Machine-learning estimates for materials that may not exist (not first-principles results):

compound & space group & method & estimated E$_{g}$^dir [eV] \\
\hline
Th2Mg9P25Ru2Rh3 & P2/m & ML-DFT-HSE06 & 1.19 \\
AgCrO$_{4}$ & P$\bar{1}$, triclinic & ML-r2SCAN+U & 0.77 \\
Zn$_{2}$PoTe & I$\bar{4}$2d, tetragonal & ML-HSE06+D3 & 1.36 \\
SrPbHf2O6 & Pmn21 & ML-DFT-r2SCAN & 3.88 \\
BaSrY4Zn2Se10 & Pmc21 & ML-DFT-r2SCAN & 1.62 \\
BaGa4O7 & P63/m & ML-GW (G₀W₀@r2SCAN) & 5.77 \\
InC5NH5I3 & P-1 & ML-DFT-HSE06 & 3.50 \\
Sc(HSeO$_{4}$)$_{3}$ & Imm2, orthorhombic & ML-DFT-HSE06 & 5.54 \\